a R-3m Sr3P2O8(01-12)/F-43m TiNiSn(110) junction was studied in ML-r2SCAN+rVV10 (remark: this method failed a lab check), where its W_sep equals 1.2 J/m2.
Within ML-r2SCAN+rVV10, a Pm-3m LaZn(110)/Pmn21 Cu2ZnSiS4(010) junction (remark: this method failed a lab check) is found to have a W_sep of 1.4 J/m2.
a Pm-3m BaSnO3(100)/Fm-3m KI(100) junction was studied in ML-r2SCAN+rVV10 (remark: this method failed a lab check), where its W_sep equals 0.6 J/m2.
an I23 Bi12GeO20(110)/Fm-3m NdN(100) junction, lattice match 2 was studied in ML-r2SCAN+rVV10 (remark: this method failed a lab check), where its W_sep equals 1.1 J/m2.
C2/m CuAl(001) on I-42d CuInS2(101) was studied in ML-r2SCAN+rVV10 (remark: this method failed a lab check), where its W_sep equals 1.5 J/m2.
a P-6m2 MoP(10-10)/Pnma CaZrO3(001) junction was studied in ML-r2SCAN+rVV10 (remark: this method failed a lab check), where its W_sep equals 1.3 J/m2.
a R-3m MgB9N(0001)/I4/mcm Fe2B(101) junction was studied in ML-r2SCAN+rVV10 (remark: this method failed a lab check), where its W_sep equals 3.9 J/m2.
Within ML-r2SCAN+rVV10, a P63/mmc Ti2AlN(0001)/Pbcn FeAl3Si2(110) junction (remark: this method failed a lab check) is found to have a W_sep of 4.0 J/m2.
Pm-3m AuZn(110) on Fd-3m Y2Ti2O7(110) was studied in ML-r2SCAN+rVV10 (remark: this method failed a lab check), where its W_sep equals 0.7 J/m2.
a C2/m CuAl(001)/Fm-3m TiC(100) junction, lattice match 2 was studied in ML-r2SCAN+rVV10 (remark: this method failed a lab check), where its W_sep equals 2.5 J/m2.
Within ML-r2SCAN+rVV10, a P21/c HfO2(10-1)/R-3m NaLuS2(10-14) junction (remark: this method failed a lab check) is found to have a W_sep of 1.2 J/m2.
Within ML-r2SCAN+rVV10, Fm-3m TiN(100) on Fm-3m SrSe(100) (remark: this method failed a lab check) is found to have a W_sep of 0.6 J/m2.
P42/mnm IrO2(110) on Fm-3m Ni(110), fit 3 was studied in ML-r2SCAN+rVV10 (remark: this method failed a lab check), where its W_sep equals 3.0 J/m2.
Within ML-r2SCAN+rVV10, Fm-3m SrSe(100) on I4/mcm Pt3Ge(101) (remark: this method failed a lab check) is found to have a W_sep of 1.2 J/m2.
a P63/mmc InGaO3(0001)/P3m1 CuScS2(11-20) junction was studied in ML-r2SCAN+rVV10 (remark: this method failed a lab check), where its W_sep equals 1.3 J/m2.
an I4/mmm TiAl3(101)/P-3m1 Ti2O(0001) junction was studied in ML-r2SCAN+rVV10 (remark: this method failed a lab check), where its W_sep equals 3.9 J/m2.
a Fm-3m Co2FeAl(110)/P-3m1 Ho2O2Se(0001) junction was studied in ML-r2SCAN+rVV10 (remark: this method failed a lab check), where its W_sep equals 1.4 J/m2.
Within ML-r2SCAN+rVV10, F-43m AlP(110) on R-3m Ba2NF(10-14), fit 3 (remark: this method failed a lab check) is found to have a W_sep of 1.1 J/m2.
Within ML-r2SCAN+rVV10, a P6/mmm CoSn(0001)/R-3m RbDyO2(0001) junction (remark: this method failed a lab check) is found to have a W_sep of 0.4 J/m2.
an I4/mmm Pt2Si(100)/P-3m1 La2O3(0001) junction was studied in ML-r2SCAN+rVV10 (remark: this method failed a lab check), where its W_sep equals 1.3 J/m2.
Within ML-r2SCAN+rVV10, a P63/mmc BaNiO3(11-20)/C2/m ZnV2O6(201) junction (remark: this method failed a lab check) is found to have a W_sep of 1.1 J/m2.
a Fm-3m CaF2(110)/C2/c BiVO4(010) junction was studied in ML-r2SCAN+rVV10 (remark: this method failed a lab check), where its W_sep equals 0.7 J/m2.
Within ML-r2SCAN+rVV10, a Pbam Ti9Se2(010)/Fd-3m Si(100) junction (remark: this method failed a lab check) is found to have a W_sep of 2.4 J/m2.
Within ML-r2SCAN+rVV10, an I-4 Ni3P(110)/Fd-3m Si(110) junction (remark: this method failed a lab check) is found to have a W_sep of 2.6 J/m2.